According to ML-r2SCAN+rVV10, AuGaSe₂ [C2, monoclinic] has a predicted smallest direct band-gap energy Eg,dir of 1.71 eV.
At the ML-DFT-r2SCAN level, Sr6O [P-31m] shows a luminous transmittance T_lum for a 10 nm thin film of 63.9 %.
According to ML-DFT-r2SCAN, BaMoC₂ [Cmce, orthorhombic] has an atomisation energy per atom of 5.74 eV atom⁻¹.
At the ML-DFT-r2SCAN level, Zr₂Ni₄AlN₃ [P4̄m2, tetragonal] shows an imaginary part of the dielectric constant due to interband transitions at 1.25 eV of 19.0.
According to ML-r2SCAN+rVV10 shifted to the HSE06 gap, C₆H₁₈ClN₃O₇Se [P31c, trigonal] has an absorption threshold for vertical transitions at α = 10 μm⁻¹ of 6.73 eV.
At the ML-r2SCAN+rVV10 level, MgTe2 [P-3m1] shows an ε″(633 nm) of 6.5.
At the ML-r2SCAN shifted to the HSE06 gap level, Ac₂GaAlO₆ [C2/m, monoclinic] shows an absorption threshold for vertical transitions at α = 10 μm⁻¹ of 6.72 eV.
At the ML-DFT-r2SCAN level, the (10-11) surface of ZrHfP2 [R-3m] shows an isotropic surface stress f (tensile positive) of 0.63 N/m.
At the ML-DFT-r2SCAN level, BaY₅Fe₆ [Cmmm, orthorhombic] shows a mass per unit volume of 5.57 g/cm^3.
At the ML-DFT-r2SCAN level, Sc₃ZrP₃ [P2₁3, cubic] shows a longitudinal speed of sound of 6.74 km s⁻¹.
According to ML-DFT-r2SCAN, Sr₂MgB₆O₁₂ [R3̄, rhombohedral] has an energy separation ΔE to the next valence band of 0.016 eV.
At the ML-DFT-r2SCAN level, Cu2ZrRh3Ge3 [Amm2] shows a density of states at the Fermi level of 0.458 per eV per atom.
At the ML-r2SCAN+rVV10 level, Ag(111) on Sc2O3(110) (bixbyite structure) (remark: this method failed a lab check) shows a Young's contact angle of 110 degrees.
At the ML-DFT-r2SCAN level, Y₃ZrTa₈Fe₆W₂ [I4/mmm, tetragonal] shows a universal anisotropy index (5G_V/GR + KV/KR − 6) of 0.34.
According to ML-DFT-r2SCAN, Sr3Ca7B2 [R-3m] has an imaginary part of the dielectric constant due to interband transitions at 5 eV of 2.03.
At the ML-r2SCAN+U level, Ba₃Cr₃C₂O₁₂ [R3̄c, rhombohedral] shows a volume dependence of the magnetic moment, ∂ln m/∂ln V of 0.13.
According to ML-DFT-r2SCAN, Ca₄RuZn [P6̄2m, hexagonal] has a predicted band gap with SOC of 0.00 eV.
According to ML-DFT-r2SCAN, BaFeOS [Cmcm, orthorhombic] (temperature: 300 K) has a ρc_v of 1.90 MJ/(m³ K).
At the ML-r2SCAN shifted to the HSE06 gap level, CaSnGeO₅ [C2/c, monoclinic] shows a predicted absorption threshold measured from the band-gap energy of 0.388 eV.
At the ML-DFT-r2SCAN level, CaIrPdO₆ [P3̄1c, trigonal] shows a K/G of 2.26.
At the ML-DFT-r2SCAN level, LiCoF₄ [C2/c, monoclinic] shows an energy separation ΔE to the next valence band of 0.003 eV.
According to ML-DFT-r2SCAN, Sc₂FePtSb₂ [I4̄2d, tetragonal] has a predicted slope of Eg versus the natural logarithm of volume of -0.48 eV.
At the ML-r2SCAN+rVV10 and r2SCAN level, AgAlSiSe4 [I-4] shows a polaron-renormalized electron effective mass of 0.259 m_e.
According to ML-r2SCAN+rVV10, Y₃Si₂As₆Pd₈ [P6₃/mmc, hexagonal] has a mass per unit volume of 8.03 g/cm^3.